According to ML-r2SCAN, a (112)-oriented surface of B1 Mn1 Rh2 (I4/mmm) has a r²SCAN adsorption energy of C of 2.24 eV.